Surrogate-model predictions

the SiO₂(101) [I4̄2d]/ZnTiO₃(0001) [R3̄] interface was studied in ML-estimated r2SCAN+rVV10, where its work of interfacial separation equals 1.7 J/m². Within ML-estimated r2SCAN+rVV10, the Nb₃S₄(112̄0) [P6₃/m]/PdSi(101) [Pnma] interface is found to have a work of interfacial separation of 1.28 J/m². Within ML-estimated r2SCAN+rVV10, the InGaO₃(101̄2) [P6₃/mmc]/Ag₂SiS₃(001) [P2₁/c] interface is found to have a work of interfacial separation of 0.52 J/m². Within ML-estimated r2SCAN+rVV10, the Mg(0001)/Ti-terminated Ti₂SC(0001) interface (remark: this method has passed no lab check, and failed one on pairs that react) is found to have a work of separation (WoS) of 2.58 J/m². Within ML-estimated r2SCAN+rVV10, the LaB₆(111) [Pm3̄m]/SrTl(111) [Pm3̄m] interface is found to have a work of interfacial separation of 1.6 J/m². Within ML-estimated r2SCAN+rVV10, the CrO₂(100) [P4₂/mnm]/Cu₂CdGeTe₄(110) [I4̄2m] interface (remark: this method failed a lab check: work of separation) is found to have a work of interfacial separation of 1 J/m². Within ML-estimated r2SCAN+rVV10, the TaN(101̄0) [P6̄m2]/C(100) [Fd3̄m] interface (remark: this method failed a lab check: work of separation) is found to have a work of interfacial separation of 2.99 J/m². Fm-3m Al(100) on Im-3m Li(110) was studied in ML-estimated r2SCAN+rVV10, where its work of interfacial separation equals 1.79 J/m². the TaNi₂(112) [I4/mmm]/WC(101̄0) [P6̄m2] interface was studied in ML-estimated r2SCAN+rVV10, where its work of interfacial separation equals 5.17 J/m². Within ML-estimated r2SCAN+rVV10, F-43m BeS(110) on R-3c Ga2O3(10-11) is found to have a work of interfacial separation of 1.29 J/m². Within ML-estimated r2SCAN+rVV10, the ZrRu(100) [Pm3̄m]/ScGe(111) [Cmcm] interface is found to have a work of interfacial separation of 3.67 J/m². the Cu₃Au(111)/YSi(111) interface was studied in ML-estimated r2SCAN+rVV10 (remark: this method has passed no lab check, and failed one on pairs that react), where its work of separation (WoS) equals 2.34 J/m². Fd-3m NdPt2(110) on P63/mmc Pm(0001) was studied in ML-estimated r2SCAN+rVV10, where its work of interfacial separation equals 3.2 J/m². Within ML-estimated r2SCAN+rVV10, R3c LiTaO3(11-20) on Pnnm CaCl2(100) is found to have a work of interfacial separation of 0.95 J/m². Within ML-estimated r2SCAN+rVV10, the Co(0001)/MgF₂(110) interface (remark: this method failed a lab check: a work of adhesion's change between two substrates) is found to have a work of separation (WoS) of 0.64 J/m². Within ML-estimated r2SCAN+rVV10, the NbIr(110) [P4/mmm]/TmAu(100) [Pm3̄m] interface is found to have a work of interfacial separation of 3.61 J/m². the NiMnSb(110) [F4̄3m]/Sr₃SiO(100) [Pnma] interface was studied in ML-estimated r2SCAN+rVV10 (remark: this method failed a lab check: work of separation), where its work of interfacial separation equals 1.2 J/m². Within ML-estimated r2SCAN+rVV10, P4/nmm LaCuOS(001) on Pnma BaH2(100) is found to have a work of interfacial separation of 1.58 J/m². P-62m Pd2Si(10-10) on P63/mmc Pm(0001) was studied in ML-estimated r2SCAN+rVV10, where its work of interfacial separation equals 3.58 J/m². Within ML-estimated r2SCAN+rVV10, the Sb(0001)/rutile-type GeO₂(101) interface (remark: this method failed a lab check: a work of adhesion's change between two substrates) is found to have a work of separation (WoS) of 0.38 J/m². the Bi₂Ru₂O₇(111) [Fd3̄m]/Na₂Se(111) [Fm3̄m] interface was studied in ML-estimated r2SCAN+rVV10 (remark: this method failed a lab check: work of separation), where its work of interfacial separation equals 0.67 J/m². Within ML-estimated r2SCAN+rVV10, the MoN(101̄0) [P6₃mc]/NdOBr(001) [P4/nmm] interface (remark: this method failed a lab check: work of separation) is found to have a work of interfacial separation of 0.52 J/m². the TaTe₂(201̄) [C2/m]/Cu₆Sn₅(100) [C2/c] interface was studied in ML-estimated r2SCAN+rVV10, where its work of interfacial separation equals 0.71 J/m². the NdCd(100) [Pm3̄m]/HgPo(100) [Fm3̄m] interface was studied in ML-estimated r2SCAN+rVV10, where its work of interfacial separation equals 2.43 J/m².